Machine-learning estimates for real and hypothetical materials (not simulated directly).

[ML-r2SCAN+rVV10] amorphous 39.9Al2O3-33.6TiO2-26.6GeO2 (mol%) (remark: a learned potential made the glass): E_form = -2.93 eV/atom
[ML-DFT-r2SCAN] Rb3YIn2O9 in Fmmm, (110) surface: surface energy = 0.63 J m⁻²
[ML-r2SCAN+U] YCoMnO5 in C222_1, #20: compression modulus = 179 GPa
[ML-DFT-r2SCAN] Rb2Pb2O3 in I2_13, #199: electron effective mass m* = 0.58 m0